FeAsSe in P21, #4, vacancy on the selenium sublattice (V(Se)), optimal growth conditions for forming the defect by ML-r2SCAN+rVV10 with HSE06 band edges (remark: further charges may be stable) → defect formation energy E^f for a mid-gap Fermi level 2.7 eV